# Values estimated by a neural network for real and hypothetical materials (not simulated directly)

Crystal & Theory & Remark & Barrier height ΦBn [eV] \\
\hline
I41md TaAs(103) on I-42d MgSiAs2(110) & ML-r2SCAN+rVV10 with HSE06 band edges & this method failed a lab check & 0.8 \\
fcc copper (100) on rhombohedral calcium carbonate (10-14) & ML-r2SCAN+rVV10 with HSE06 band edges & this method failed a lab check & 3.3 \\
CaF2-type nickel disilicide (110) on cubic cadmium selenide (111)A, fit 2 & ML-r2SCAN+rVV10 with HSE06 band edges & this method failed a lab check & 0.2 \\
orthorhombic platinum silicide (011) on rhombohedral alumina (0001) & ML-r2SCAN+rVV10 with HSE06 band edges & this method failed a lab check & 4.3 \\
hexagonal rhenium (10-11) on PbFCl-type lanthanum fluorosulfide (001) & ML-r2SCAN+rVV10 with HSE06 band edges & this method failed a lab check & -0.2 \\
monoclinic Ta2Se3 (10-1) on orthorhombic Ca3SiO (100) & ML-r2SCAN+rVV10 with HSE06 band edges & this method failed a lab check & 0.9 \\
P63/mcm Sc5Ge3(10-11) on P4/nmm TmOI(001) & ML-r2SCAN+rVV10 with HSE06 band edges & this method failed a lab check; 4f levels left out & 0.5 \\
Pnma NiSi(001) on Pna21 MgSiN2(100) & ML-r2SCAN+rVV10 with HSE06 band edges & this method failed a lab check & 2.9 \\
hexagonal rhenium (10-11) on rhombohedral zinc metatitanate (0001) & ML-r2SCAN+rVV10 with HSE06 band edges & this method failed a lab check & 1.0 \\
tetragonal niobium phosphide (001) on tetragonal SrTiN2 (001) & ML-r2SCAN+rVV10 with HSE06 band edges & this method failed a lab check & 0.0 \\
cubic YMg (110) on rhombohedral yttrium oxyfluoride (0001) & ML-r2SCAN+rVV10 with HSE06 band edges & this method failed a lab check & 1.4 \\
tetragonal Ta2Se (001) on orthorhombic barium zinc oxysulfide (010) & ML-r2SCAN+rVV10 with HSE06 band edges & this method failed a lab check & 0.9 \\